Estimates, from a fitted model

The ML-estimated electronic dielectric constant of GaO2Tl is roughly 4.4.
The reference value for the ML-estimated high-frequency dielectric constant of Al0.5In0.5N is 5.3.